{"formula": "SrAl12O19", "sg": "P63/mmc", "case": "neutral Sr vacancy, Sr-rich", "xc": "ML-r2SCAN meta-GGA", "E_form [eV]": 10.53}
{"formula": "melt-quenched amorphous Si0.13As0.19S0.68", "xc": "an ML model of a learned potential", "volumetric mass density [g cm⁻³]": 2.26}
{"formula": "monoclinic Ga2Ag5Pt2Au5", "sg": "#13", "xc": "ML-r2SCAN meta-GGA", "E_form [eV atom⁻¹]": -0.15}
{"formula": "Ar(111) deposited on SrMg2Sb2(0001)", "xc": "ML-r2SCAN+rVV10 with HSE06 band edges", "band offset VBM(Ar) − VBM(SrMg2Sb2) [eV]": -7.11}
{"formula": "tetragonal Ce2W3O12", "sg": "#121", "xc": "ML-r2SCAN+U", "rigidity modulus [GPa]": 22.3}
{"formula": "tetragonal AgHg2BS4", "sg": "#121", "xc": "ML-r2SCANh", "static dielectric constant": 18.7}
{"formula": "AgTa0.75Nb0.25O3/NaSbO3 on AgSbO3(001)", "xc": "an ML model of a dielectric-dependent hybrid with spin–orbit coupling", "remark": "this method failed a lab check", "band offset VBM(AgTa0.75Nb0.25O3) − VBM(NaSbO3) [eV]": 1.45}
{"formula": "orthorhombic Y9Ta5W2O31", "sg": "#61", "case": "neutral tantalum vacancy defect, Ta-rich", "xc": "ML-r2SCAN meta-GGA", "E_form [eV]": 5.42}
{"formula": "film of Na(110) on Y2O3(110)", "xc": "ML-r2SCAN+rVV10", "remark": "this method failed a lab check", "reversible work per unit area to separate the interface into two free surfaces [J/m²]": 0.64}
{"formula": "film of Co2B(101) on cubic C(111)", "xc": "ML-r2SCAN+rVV10", "remark": "this method failed a lab check", "work per unit area to separate the interface into two free surfaces [J/m²]": 5.30}
{"formula": "MgSe2(110) deposited on TaO2(100) (P42/nmc)", "xc": "ML-r2SCAN+rVV10 with HSE06 band edges", "band offset VBM(MgSe2) − VBM(TaO2) [eV]": -0.41}
{"formula": "monoclinic YAg2AsSe4", "sg": "#10", "xc": "ML-HSE06 hybrid DFT", "E_form [eV atom⁻¹]": -0.71}
{"formula": "In0.125Al0.875As0.5625P0.4375/AlGaSb (Al content 93.75%) heterojunction on a (001) InAs0.875P0.125 substrate", "xc": "ML-HSE06 with spin–orbit coupling", "remark": "this method failed a lab check", "band offset CBM(Al0.9375Ga0.0625Sb) − CBM(In0.125Al0.875As0.5625P0.4375) [eV]": 0.69}
{"formula": "single-layer WSSe (Se side down) contacted by ZrC(100)", "xc": "ML-r2SCAN+rVV10", "rigid work of separation [J/m²]": 0.48}
{"formula": "Li3FeCl2F6", "sg": "C2/m", "xc": "ML-r2SCAN+U", "estimated energy gap [eV]": 1.06}
{"formula": "orthorhombic Na2(NH3)3BC3N3", "sg": "#36", "xc": "ML-r2SCAN+rVV10", "estimated energy gap [eV]": 4.15}
{"formula": "amorphous Sb34Ge11Si10S45", "xc": "an ML model of a learned potential", "volumetric mass density [g cm⁻³]": 3.82}
{"formula": "film of Pt(110) on Na2HgO2(110)", "xc": "ML-r2SCAN+rVV10", "remark": "this method failed a lab check", "work per unit area to separate the interface into two free surfaces [J/m²]": 1.46}
{"formula": "Sc4Si", "sg": "Pbcm", "xc": "ML-r2SCAN meta-GGA", "electron-phonon resistivity at 300 K [μΩ·cm]": 178}
{"formula": "Mn2Co5Ir13", "sg": "R3m", "xc": "ML-r2SCAN meta-GGA", "K0 [GPa]": 282}
{"formula": "Fm-3m Ag(100) on Cmc21 Y3AlO6(110)", "xc": "ML-r2SCAN+rVV10 with HSE06 band edges", "remark": "this method failed a lab check", "electron barrier height [eV]": 2.85}
{"formula": "Cr3Ta in contact with a-HfO2, with 2 interfacial O atoms per nm²", "xc": "ML-r2SCAN meta-GGA", "remark": "a learned potential made the glass; this method failed a lab check", "effective work function (EWF) [eV]": 3.98}
{"formula": "orthorhombic BaSiTeO2", "sg": "#62", "case": "(112) surface plane", "xc": "ML-r2SCAN meta-GGA", "surface energy σ [J/m²]": 0.41}
{"formula": "orthorhombic NaCuPaS3", "sg": "#63", "case": "phosphorus dopant on a sulfur site", "xc": "ML-DD-RSH-CAM", "remark": "further charges may be stable", "charge-state transition level (0/-1) referenced to the VBM [eV]": 1.59}
{"formula": "monoclinic HfTa2O7", "sg": "#15", "case": "(20-1) surface plane", "xc": "ML-r2SCAN+rVV10", "surface energy σ [J/m²]": 1.29}
{"formula": "CoNpF6", "sg": "C2/m", "xc": "ML-r2SCAN+rVV10", "rigidity modulus [GPa]": 24.0}
{"formula": "orthorhombic In10Sn2O19", "sg": "#36", "xc": "ML-HSE06 hybrid DFT", "estimated energy gap [eV]": 2.35}
{"formula": "Cu(Hf) alloy at 750 K", "xc": "ML-r2SCAN meta-GGA", "Gibbs free energy of grain boundary segregation [eV]": -0.83}
{"formula": "rhombohedral LiLaAg17", "sg": "#160", "xc": "ML-r2SCAN meta-GGA", "rigidity modulus [GPa]": 24.2}
{"formula": "Zn9Ge", "sg": "P4/mmm", "xc": "ML-r2SCAN meta-GGA", "E_form [eV atom⁻¹]": 0.10}
{"formula": "Co(N) alloy at 550 K", "xc": "ML-r2SCAN meta-GGA", "Gibbs free energy of grain boundary segregation [eV]": -0.64}
{"formula": "cubic VIrBe4", "sg": "#216", "xc": "ML-r2SCAN meta-GGA", "K0 [GPa]": 201}